{"formula": "As₇₈S₁₈Ga₄ glass", "xc": "ML-r2SCAN+D3", "remark": "a learned potential made the glass", "estimated gap without tail states [eV]": 1.41}